Estimated by a model fitted to DFT

surrogate HSE06 gives a complex of a Ca_Zr substitution and P in place of one Zr atom in monoclinic ZrO2 in P21/c (remark: shallow levels aren't counted) a (+1/-1) level measured from the valence band maximum of 1.32 eV.
estimated HSE06 predicts that a complex of the Re-on-Hf substitution and Si substituting for Hf at nearest-neighbour separation in monoclinic HfO2 in P21/c (remark: shallow levels aren't counted) has a 0/-1 thermodynamic level (from VBM) of 4.61 eV.
ML-estimated HSE06 predicts that the Al_Sr-C_Ti pair in tetragonal SrTiO3 in I4/mcm (remark: shallow levels aren't counted) has a position of the +2/+1 level above the VBM of 0.51 eV.
ML-predicted HSE06 predicts that a single Y atom replacing In adjacent to Sr substituting for In in zinc-blende InP (remark: shallow levels aren't counted) has a transition level above valence band (+1/-1) of 0.1 eV.
ML-estimated HSE06 predicts that substitutional Mg on the B site directly beside a single Co interstitial in bulk hexagonal BN (remark: shallow levels aren't counted) has a transition level above valence band (+2/+1) of 0.38 eV.
ML-estimated HSE06 predicts that the nearest-neighbour configuration of the C-on-Ca substitution and N at a site normally held by F in cubic CaF2 (remark: shallow levels aren't counted) has a transition level above valence band (+5/+4) of 0.91 eV.
ML-estimated HSE06 gives the Al_W-Hf_W complex in bulk 2H-WSe2 (remark: shallow levels aren't counted) a -3/-4 thermodynamic level (from VBM) of 1.44 eV.
ML-predicted HSE06 predicts that a single B atom replacing Al as a nearest neighbour of C substituting for Al in wurtzite AlN (remark: shallow levels aren't counted) has a +2/+1 level, VBM-referenced of 0.69 eV.